# Machine-learning estimates for materials that may not exist (not simulated directly)

Calculations on Ni (111) bonded to Mo-terminated MoB2 (0001) with ML-r2SCAN+rVV10 (remark: this method failed a lab check) yield an ideal work of separation (W_sep) of 5.1 J/m².

With ML-r2SCAN+rVV10, we obtain for Pd(111) on TaN(10−11) (ε-TaN structure) (remark: this method failed a lab check) an ideal work of separation (W_sep) of 3.7 J/m².

Calculations on RuAl(110) on GaN(11−20) (wurtzite structure) with ML-r2SCAN+rVV10 (remark: this method failed a lab check) yield an ideal work of separation (W_sep) of 2.3 J/m².

With ML-r2SCAN+rVV10, we obtain for Mo (110) bonded to ZnF2 (100) (remark: this method failed a lab check) an ideal work of separation (W_sep) of 1.6 J/m².

Calculations on W(110) on AlF3(01−12) (rhombohedral trifluoride structure) with ML-r2SCAN+rVV10 (remark: this method failed a lab check) yield an ideal work of separation (W_sep) of 0.7 J/m².

Calculations on Zr (0001) bonded to Ta-terminated ε-TaN-type TaN (0001) with ML-r2SCAN+rVV10 (remark: this method failed a lab check) yield an ideal work of separation (W_sep) of 5.0 J/m².

Calculations on CuAu (101) bonded to Li3PO4 (110) with ML-r2SCAN+rVV10 (remark: this method failed a lab check) yield an ideal work of separation (W_sep) of 0.5 J/m².

With ML-r2SCAN+rVV10, we obtain for Cr (110) bonded to CaF2 (111) (remark: this method failed a lab check) an ideal work of separation (W_sep) of 0.6 J/m².

With ML-r2SCAN+rVV10, we obtain for Re(0001) on Sr-ended SrZrO3(010) (orthorhombic perovskite structure) (remark: this method failed a lab check) an ideal work of separation (W_sep) of 1.1 J/m².

Calculations on Pb (111) bonded to W2B (101) with ML-r2SCAN+rVV10 (remark: this method failed a lab check) yield an ideal work of separation (W_sep) of 2.4 J/m².

With ML-r2SCAN+rVV10, we obtain for Sr (111) bonded to Zr-terminated Zr2SnC (0001) (remark: this method failed a lab check) an ideal work of separation (W_sep) of 1.9 J/m².

Calculations on Ru (0001) bonded to Nb-terminated Nb2AlC (0001) with ML-r2SCAN+rVV10 (remark: this method failed a lab check) yield an ideal work of separation (W_sep) of 5.9 J/m².

Calculations on TiAl(101) on TiSi2(111) (C54 structure) with ML-r2SCAN+rVV10 (remark: this method failed a lab check) yield an ideal work of separation (W_sep) of 3.2 J/m².

With ML-r2SCAN+rVV10, we obtain for Pt (111) bonded to MgTiO3 (10−14) (remark: this method failed a lab check) an ideal work of separation (W_sep) of 1.1 J/m².

Calculations on Pt(001) on N-ended Ta2N(0001) (ε-Fe2N structure) with ML-r2SCAN+rVV10 (remark: this method failed a lab check) yield an ideal work of separation (W_sep) of 2.6 J/m².

With ML-r2SCAN+rVV10, we obtain for AgMg (110) bonded to rutile-type TiO2 (110) (remark: this method failed a lab check) an ideal work of separation (W_sep) of 1.7 J/m².

Calculations on Zn (0001) bonded to corundum-type In2O3 (11−20) with ML-r2SCAN+rVV10 (remark: this method failed a lab check) yield an ideal work of separation (W_sep) of 1.0 J/m².

Calculations on TiN (001) bonded to NaTaO3 (120) with ML-r2SCAN+rVV10 (remark: this method failed a lab check) yield an ideal work of separation (W_sep) of 0.9 J/m².

With ML-r2SCAN+rVV10, we obtain for Ru (0001) bonded to MoSi2 (001) (remark: this method failed a lab check) an ideal work of separation (W_sep) of 4.9 J/m².

With ML-r2SCAN+rVV10, we obtain for Pt3Sn (111) bonded to TiSi (110) (remark: this method failed a lab check) an ideal work of separation (W_sep) of 3.2 J/m².

With ML-r2SCAN+rVV10, we obtain for Cr (110) bonded to β-gallia-type Ga2O3 (010) (remark: this method failed a lab check) an ideal work of separation (W_sep) of 3.1 J/m².

With ML-r2SCAN+rVV10, we obtain for Ta (110) bonded to LiYF4 (101) (remark: this method failed a lab check) an ideal work of separation (W_sep) of 0.7 J/m².

Calculations on CoAl(110) on SiO2(101) (α-cristobalite structure) with ML-r2SCAN+rVV10 (remark: this method failed a lab check) yield an ideal work of separation (W_sep) of 0.2 J/m².

With ML-r2SCAN+rVV10, we obtain for Ru (0001) bonded to ReO3 (110) (remark: this method failed a lab check) an ideal work of separation (W_sep) of 1.5 J/m².

With ML-r2SCAN+rVV10, we obtain for CoAl (110) bonded to CaF2 (110) (remark: this method failed a lab check) an ideal work of separation (W_sep) of 0.5 J/m².

Calculations on Bi (0001) bonded to baddeleyite-type ZrO2 (−111) with ML-r2SCAN+rVV10 (remark: this method failed a lab check) yield an ideal work of separation (W_sep) of 0.4 J/m².

Calculations on Nb (110) bonded to LiNbO3 (11−20) with ML-r2SCAN+rVV10 (remark: this method failed a lab check) yield an ideal work of separation (W_sep) of 2.5 J/m².

Calculations on Ag(001) on Sc-ended ScB2(0001) (aluminium diboride structure) with ML-r2SCAN+rVV10 (remark: this method failed a lab check) yield an ideal work of separation (W_sep) of 2.8 J/m².

Calculations on K (110) bonded to BeAl2O4 (100) with ML-r2SCAN+rVV10 (remark: this method failed a lab check) yield an ideal work of separation (W_sep) of 1.0 J/m².

Calculations on Bi(0001) on Si3N4(0001) (β-silicon nitride structure) with ML-r2SCAN+rVV10 (remark: this method failed a lab check) yield an ideal work of separation (W_sep) of 0.4 J/m².

With ML-r2SCAN+rVV10, we obtain for Sb (0001) bonded to HfGeO4 (112) (remark: this method failed a lab check) an ideal work of separation (W_sep) of 0.7 J/m².

With ML-r2SCAN+rVV10, we obtain for Au (111) bonded to YSi (010) (remark: this method failed a lab check) an ideal work of separation (W_sep) of 2.5 J/m².